Estimated by a model fitted to DFT

MgAg (110) on top of MgB₂ (101̄1) by ML-estimated r2SCAN+rVV10 -> interfacial work of separation 1.79 J m⁻²
Pnma Sb2Se3(100) on F-43m CuBr(110) by ML-estimated r2SCAN+rVV10 -> interfacial work of separation 0.29 J m⁻²
Sr₂Ru₃O₁₀ (100) on top of InGaZnO₄ (112̄0) by ML-estimated r2SCAN+rVV10 (remark: this method failed a lab check: work of separation) -> interfacial work of separation 0.81 J m⁻²
LaZn₅ (0001) on top of VRh₃ (110) by ML-estimated r2SCAN+rVV10 -> interfacial work of separation 3.94 J m⁻²
LaRu₂ (100) on top of Mg (101̄0) by ML-estimated r2SCAN+rVV10 -> interfacial work of separation 2.52 J m⁻²
MnIr (110) on top of BAs (110) by ML-estimated r2SCAN+rVV10 (remark: this method failed a lab check: work of separation) -> interfacial work of separation 2.9 J m⁻²
Fd-3m HfW2(111) on Im-3m Mo(110) by ML-estimated r2SCAN+rVV10 -> interfacial work of separation 6.15 J m⁻²
Mo₃Si (100) on top of CaAg (010) by ML-estimated r2SCAN+rVV10 -> interfacial work of separation 2.34 J m⁻²
Pm-3m NdCd(110) on P-31m Ta2N(10-10) by ML-estimated r2SCAN+rVV10 -> interfacial work of separation 2.99 J m⁻²
Fd-3m NdPt2(110) on Pm-3m TiRu(110) by ML-estimated r2SCAN+rVV10 -> interfacial work of separation 3.77 J m⁻²
body-centered cubic W (100) on top of InAs (100) by ML-estimated r2SCAN+rVV10 (remark: this method failed a lab check: work of separation) -> interfacial work of separation 3.4 J m⁻²
Pt (111) on Na₂O (111) (antifluorite structure) by ML-estimated r2SCAN+rVV10 (remark: this method failed a lab check: a work of adhesion's change between two substrates) -> interfacial work of separation 0.83 J m⁻²
Os (0001) on YB₂ (101̄1) (aluminium diboride structure) by ML-estimated r2SCAN+rVV10 (remark: this method has passed no lab check, and failed one on pairs that react) -> interfacial work of separation 4.08 J m⁻²
Ta (111) on top of NbIr₃ (111) by ML-estimated r2SCAN+rVV10 -> interfacial work of separation 4.87 J m⁻²
WSi₂ (101) on top of GaSb (110) by ML-estimated r2SCAN+rVV10 (remark: this method failed a lab check: work of separation) -> interfacial work of separation 1.4 J m⁻²
P-3m1 MgI2(0001) on P-421m BaSe3(101) by ML-estimated r2SCAN+rVV10 -> interfacial work of separation 0.22 J m⁻²
FePt (101) on top of Pr₂O₂Se (0001) by ML-estimated r2SCAN+rVV10 (remark: this method failed a lab check: work of separation) -> interfacial work of separation 1.47 J m⁻²
PtTe₂ (0001) on top of BaMoO₃ (100) by ML-estimated r2SCAN+rVV10 -> interfacial work of separation 0.89 J m⁻²
AlAsO₄ (011̄2) on top of NaHF₂ (011̄2) by ML-estimated r2SCAN+rVV10 -> interfacial work of separation 0.79 J m⁻²
Ce (111) on Sc-ended ScB₂ (0001) (aluminium diboride structure) by ML-estimated r2SCAN+rVV10 (remark: this method has passed no lab check, and failed one on pairs that react) -> interfacial work of separation 2.23 J m⁻²
DyH₂ (111) on top of hexagonal MoTe₂ (0001) by ML-estimated r2SCAN+rVV10 (remark: this method failed a lab check: work of separation) -> interfacial work of separation 0.97 J m⁻²
YPt₂ (110) on top of HfB₂ (101̄1) by ML-estimated r2SCAN+rVV10 -> interfacial work of separation 3.49 J m⁻²
LaTaO₄ (100) on top of La₂TiO₅ (001) by ML-estimated r2SCAN+rVV10 -> interfacial work of separation 1.94 J m⁻²
Im-3m Li(100) on P4/nmm SrHBr(001) by ML-estimated r2SCAN+rVV10 (remark: this method failed a lab check: work of separation) -> interfacial work of separation 0.25 J m⁻²